Estimated by a model fitted to DFT

When a film of V(110) on SnO2(110) is calculated with ML-r2SCAN+rVV10 (remark: this method failed a lab check: a work of adhesion's change between two substrates), the work of interfacial separation per unit area is 4.6 J/m².
When a film of Os(0001) on Zr-ended SrZrO3(101) is calculated with ML-r2SCAN+rVV10 (remark: this method failed a lab check: a work of adhesion's change between two substrates), the work of interfacial separation per unit area is 1.57 J/m².
We ran ML-r2SCAN+rVV10 on Cu2ZnGeSe4(101) on a B6As(0001) substrate and found that its interface separation energy is 2.16 J/m².
When ThIr5(10-10) on a SiSe2(010) substrate is calculated with ML-r2SCAN+rVV10 (remark: this method failed a lab check: work of separation), the interface separation energy is 1.83 J/m².